Machine-learned estimates follow: all values approximate what the named method would give, and none is a calculation or measurement. Some random noise has been added.

With estimated r2SCAN, the segregation energy (minimum dopant energy over interface sites minus its energy within the semiconductor) for P at a site normally held by Si at the plane of contact between TiOs and Si(111) (remark: an idealized interface) is about -0.8 eV.
In the case of the Hf_i defect where Hf2Ni (relaxed from COD 1524523) meets Si(001) (remark: an idealized interface), the segregation energy (minimum dopant energy over interface sites minus its energy within the semiconductor) from estimated r2SCAN is -3.16 eV.
Q: What is the estimated r2SCAN dopant segregation energy for N substituting for Si where ScGe (CrB type) meets Si(110) (remark: an idealized interface)? A: -4.0 eV.
We report the estimated r2SCAN best-site segregation energy (interface minus semiconductor interior) for the Nb3Ge/Si(001) heterointerface hosting the Ag_i defect (remark: an idealized interface) as -1.8 eV.
With the estimated r2SCAN functional, the dopant segregation energy for the Zn_i defect at the buried interface of IrO2-covered Si(110) (remark: an idealized interface) works out to -1.01 eV.
The estimated r2SCAN prediction for the segregation energy (negative when the best interface site is more stable than a site inside the semiconductor) of the Au interstitial at the interface of SiGe(001) with an overlayer of HfGe (remark: an idealized interface) is -2.8 eV.
We consider an extra Cu atom between lattice sites where Y meets Si(111) (remark: an idealized interface), for which the estimated r2SCAN energy of segregation (dopant at the optimal interface site minus dopant in the semiconductor) is -2.41 eV.
The predicted dopant segregation energy for a substitutional C atom at the boundary between Ge(001) and a film of TaRu (relaxed from COD 1523017) (remark: an idealized interface), using estimated r2SCAN, is -1.8 eV.
In the estimated r2SCAN description of the amorphous CaO/Si(001) heterointerface hosting one Fe atom in an interstitial position (remark: an idealized interface; a learned potential made the glass), the bulk-to-interface transfer energy (dopant energy at the best interface site minus that in the semiconductor) is 0.0 eV.
For the best-site segregation energy of an interstitial Ru atom at the buried interface of TaPd3-covered Ge(111) (remark: an idealized interface), estimated r2SCAN yields -2.6 eV.
Evaluating the solute segregation energy (energy with the dopant at its preferred interface site less that with it in the semiconductor) for the Bi-on-Si substitution at the boundary between Si(110) and a film of Mo (remark: an idealized interface) with estimated r2SCAN gives about -1.0 eV.
For the solute segregation energy (energy with the dopant at its preferred interface site less that with it in the semiconductor) of an extra Zn atom between lattice sites in the interfacial region of Ti5Ge3/SiGe(110) (remark: an idealized interface), estimated r2SCAN yields about -1.78 eV.
The estimated r2SCAN prediction for the segregation energy per dopant atom of F at an interstitial site where Rh2Si meets Si(111) (remark: an idealized interface) is -1.0 eV.
The estimated r2SCAN solute segregation energy (energy with the dopant at its preferred interface site less that with it in the semiconductor) for the Sn-on-Si substitution at an interface site in the Y3Si5/SiGe(110) stack (remark: an idealized interface) is about -0.3 eV.
Evaluating the dopant segregation energy (best interface site relative to the semiconductor interior, negative if the interface is preferred) for the N-on-Si substitution at the SiGe(001) face beneath a layer of amorphous Ti0.6Zn0.4O1.6 (remark: an idealized interface; a learned potential made the glass) with estimated r2SCAN gives about -1.8 eV.
The value we adopt for the estimated r2SCAN bulk-to-interface transfer energy (dopant energy at the best interface site minus that in the semiconductor) of the As_Si substitutional defect at the interface of MoAl5 (relaxed from COD 1522874) on Si(111) (remark: an idealized interface) is about -0.78 eV.
